Formula & Space group & Case & Theory & Remark & Result \\
\hline
CuCdGaS3 & Cm & magnesium replacing gallium & ML-HSE06 hybrid DFT & further charges may be stable & acceptor ionization energy (0/1−) 0.1 eV \\
(1 0 0) Cu2MgGeSe2S2 surface & C2 & - & ML-r2SCAN meta-GGA & - & γ_surf 0.4 J m⁻² \\
SrFeCr(PO4)2 & P-1 & at 300 kelvin & ML-r2SCAN+U & - & κ_L (isotopically pure) 2.3 W/mK \\
(0001) Sr2HgO3 surface & R-3m & - & ML-r2SCAN meta-GGA & - & E_vac − E_VBM 4.3 eV \\
In0.0625Al0.125Ga0.8125N–CdZnO (6.25% Cd) heterointerface, (10−10) orientation, at the in-plane lattice constant of Al0.1875Ga0.8125N & - & - & ML-HSE06+SOC & this method failed a lab check & valence-band offset (In0.0625Al0.125Ga0.8125N minus Cd0.0625Zn0.9375O) -0.2 eV \\
amorphous Hf49Si37Ta14 oxide & - & - & ML-r2SCAN meta-GGA & a learned potential made the glass & static dielectric constant ε_0 11 \\
NaCa2N & P-3m1 & - & ML-r2SCAN meta-GGA & - & shear modulus μ 12 GPa \\
Sb & Fm-3m & dilute Ti solute & ML-r2SCAN meta-GGA & - & E_sol relative to the pure solute element 0.0 eV \\
SrMg2MoP4 & Pmn2_1 & at 300 kelvin & ML-r2SCAN meta-GGA & - & κ_L (isotopically pure) 4 W/mK \\
tin-germanium-antimony-tellurium glass (6 at.% Sn, 41 at.% Ge, 9 at.% Sb and 44 at.% Te) & - & - & ML-r2SCAN+rVV10 & a learned potential made the glass & energy of formation 0.1 eV/atom \\
glassy zirconium-titanium-silicon (48 at.% Zr, 15 at.% Ti and 37 at.% Si) & - & - & ML-r2SCAN meta-GGA & a learned potential made the glass & mass density 5.4 g/cm3 \\
Ca7NiMo8O32 & P1 & - & ML-r2SCAN meta-GGA & - & effective mass of holes 10 m0 \\
TaRh2Ir & P4/mmm & (001) surface & ML-r2SCAN meta-GGA & - & work function Φ 4.5 eV \\
In (101)–NiSi2 (111) interface & - & - & ML-r2SCAN+rVV10 & this method failed a lab check & work of separation 1.4 J m⁻² \\
(1 1 0) ScMg2Ga4 surface & I4/mmm & - & ML-r2SCAN meta-GGA & - & γ_surf 0.9 J m⁻² \\
Fr2LiCe3ZrS8 & R-3m & - & ML-r2SCAN+rVV10 & - & enthalpy of formation -2.0 eV/atom \\
KZnP & P4/nmm & potassium interstitial, in the growth limit that most favours this defect & ML-r2SCAN with HSE06 band edges & further charges may be stable & defect formation energy with E_F halfway between the VBM and CBM 2.7 eV \\
La5Zn8Ga6NiAu3 & Cmmm & - & ML-r2SCAN meta-GGA & - & predicted energy band gap 0.0 eV \\
KSnRhCl5 & Imma & - & ML-r2SCAN+U & - & enthalpy of formation -1.2 eV/atom \\
Ba2Bi2O5 & P21/c & P on O's site & an ML model of the study of a defect (r2SCAN, against HSE06's band edges) & further charges may be stable & ΔH_f of the defect at E_F = E_VBM + E_g/2 in its most favorable growth limit 5.6 eV \\
U4SbB3 & P6_3/mmc & - & ML-r2SCAN meta-GGA & - & enthalpy of formation -0.4 eV/atom \\
Hf4Th2TiAl4In & I-4m2 & - & ML-r2SCAN meta-GGA & - & enthalpy of formation -0.3 eV/atom \\
CdSc2HfO6 & R3 & - & ML-HSE06 hybrid DFT & - & electronic dielectric constant 4.1 \\
Ti6FeRh & I4/mmm & neutral Rh vacancy, Rh-rich & ML-r2SCAN meta-GGA & - & ΔE_f 3.4 eV \\